Neural-network predictions for known or invented materials.

formula & space group & case & functional & remark & trap level E_t − E_v (0/1-) [eV] \\
\hline
Ba2Ti4O9F2 & No. 12 & substitutional N impurity at the O site (N_O) & ML-HSE06 & further charges may be stable & 1.9 \\
fergusonite HoTaO4 & No. 15 & substitutional Mg impurity at the Ho site (Mg_Ho) & ML-HSE06 & further charges may be stable; 4f levels left out & 0.6 \\
CuGaTeSe & No. 9 & Ga vacancy (V_Ga) & ML-r²SCAN+rVV10 with HSE06 band edges & further charges may be stable & 0.0 \\
KNaSb$_{2}$O$_{6}$ & R$\bar{3}$ & holmium dopant on a sodium site & ML-r²SCAN with HSE06 band edges & further charges may be stable; 4f levels left out & 4.5 \\
NiZn2O3 & No. 44 & substitutional Pm impurity at the Ni site (Pm_Ni) & ML-r²SCAN with HSE06 band edges & further charges may be stable; 4f levels left out & 2.6 \\
CaO2 & No. 15 & substitutional F impurity at the O site (F_O) & ML-DD-RSH-CAM & further charges may be stable & 3.2 \\
Li8N2Se & No. 109 & substitutional P impurity at the N site (P_N) & ML-r²SCAN with HSE06 band edges & further charges may be stable & 3.4 \\
C4H8GeO8 & P21/c & Ge vacancy & ML-r²SCAN with HSE06 band edges & further charges may be stable & 3.1 \\
C21H14N4 & P-1 & Mg on H's site & ML-r²SCAN with HSE06 band edges & further charges may be stable & 2.3 \\
Ba3SbAs & No. 62 & substitutional Sn impurity at the Sb site (Sn_Sb) & ML-r²SCAN+rVV10 with HSE06 band edges & further charges may be stable & 0.7 \\
CuAlS2 & No. 122 & substitutional Gd impurity at the Cu site (Gd_Cu) & ML-HSE06 & further charges may be stable; 4f levels left out & 2.8 \\
AgMg2GaTe4 & No. 121 & substitutional Co impurity at the Mg site (Co_Mg) & ML-r²SCAN+rVV10 with HSE06 band edges & further charges may be stable & 1.7 \\
HfOS & No. 198 & substitutional Nb impurity at the Hf site (Nb_Hf) & ML-r²SCAN with HSE06 band edges & further charges may be stable & 2.6 \\
CdAl2GeAs4 & No. 121 & substitutional Mg impurity at the Al site (Mg_Al) & ML-r²SCAN+rVV10 with HSE06 band edges & further charges may be stable & 0.0 \\
Ruddlesden-Popper Ca3Ti2O7 & - & substitutional Al impurity at the Ti site (Al_Ti) & ML-HSE06 & further charges may be stable & 0.8 \\
ordered In0.5Ga0.5P & No. 122 & substitutional Mn impurity at the Ga site (Mn_Ga) & ML-r²SCAN with HSE06 band edges & further charges may be stable & 0.5 \\
YAgGe2Se4 & No. 42 & substitutional Sr impurity at the Ag site (Sr_Ag) & ML-HSE06 & further charges may be stable & 1.2 \\
cubic double perovskite Sr2ZnMoO6 & - & substitutional Nb impurity at the Mo site (Nb_Mo) & ML-r²SCAN with HSE06 band edges & further charges may be stable & 0.7 \\
Ga2GeS & No. 122 & Ge on the Ga site (Ge_Ga) & ML-HSE06 & further charges may be stable & 1.4 \\
Cu5AgO4F3 & P1 & N on O's site & ML-HSE06 & further charges may be stable & 1.3 \\
Ca2(C2O4)(O2) & No. 12 & substitutional B impurity at the C site (B_C) & ML-r²SCAN with HSE06 band edges & further charges may be stable & 1.9 \\
NiSiO3 & No. 15 & Si self-interstitial (Si_i) & ML-HSE06 & further charges may be stable & 3.9 \\
InS & No. 160 & substitutional N impurity at the S site (N_S) & ML-r²SCAN+rVV10 with HSE06 band edges & further charges may be stable & 0.6 \\
SrAgGe2P3 & P21/m & O on P's site & ML-r²SCAN with HSE06 band edges & further charges may be stable & 0.4 \\